These calculated values have been blurred a little, so none is exact

approximate hybrid DFT (HSE06) run on monoclinic hafnium dioxide, C replacing O (CO) (remark: the host may rearrange around C_O(+6); C_O(+6) may not be converged) finished: E(+6/+4) - E_VBM = 2.19 eV
approximate hybrid DFT (HSE06) run on wurtzite GaN (P63mc), F on N's site next to F on N's site finished: E(+4/+2) - E_VBM = 1.75 eV
approximate hybrid DFT (HSE06) run on germanium-I, Al–F complex (Al_Ge–F_i) finished: complex binding energy for Al_Ge^-1 + F_i^+1 ⇌ (Al_Ge–F_i)^0 (energy released on pairing) = 1.49 eV
approximate hybrid DFT (HSE06) run on elemental silicon-I, N–Te complex (NSi–TeSi) finished: complex binding energy for neutral defects (energy released on pairing) = 2.26 eV
approximate hybrid DFT (HSE06) run on h-boron nitride, Al–Mg complex (AlB–MgB) (remark: Al_B–Mg_B(+1) has rearranged away from the named sites) finished: complex binding energy for Al_B^0 + Mg_B^+1 ⇌ (Al_B–Mg_B)^+1 (energy released on pairing) = 0.71 eV
approximate hybrid DFT (HSE06) run on 2H-aluminium nitride, C–Si complex (CN–SiAl) finished: complex binding energy for C_N^+1 + Si_Al^+1 ⇌ (C_N–Si_Al)^+2 (energy released on pairing) = 0.02 eV
approximate hybrid DFT (HSE06) run on ordered Hf0.5Zr0.5O2 (Pc), Al–Y complex (AlZr–YHf), compositionally ordered alloy finished: complex binding energy for Al_Zr^0 + Y_Hf^0 ⇌ (Al_Zr–Y_Hf)^0 (energy released on pairing) = 1.29 eV
approximate hybrid DFT (HSE06) run on zinc-blende SiGe (F-43m), B on Ge's site next to interstitial O, an ordered alloy finished: complex binding energy for neutral defects (energy released on pairing) = 0.88 eV
approximate hybrid DFT (HSE06) run on θ-Al2O3 (C2/m), N on O's site next to interstitial H finished: E(0/-2) - E_VBM = 5.86 eV
approximate hybrid DFT (HSE06) run on InGaAs2 (P-4m2), Zr migration by the interstitial mechanism, ordered zinc-blende, charge +2 finished: migration barrier in the (0 0 1) plane = 1.47 eV
approximate hybrid DFT (HSE06) run on 4H-carborundum, Ti–C complex (Ti_Si–C_i) finished: complex binding energy for EF at midgap (energy released on pairing) = 1.65 eV
approximate hybrid DFT (HSE06) run on α-quartz silicon(IV) oxide, Ga–Ga complex (GaSi–GaSi) finished: complex binding energy for Ga_Si^-1 + Ga_Si^-1 ⇌ (Ga_Si–Ga_Si)^-2 (energy released on pairing) = -1.18 eV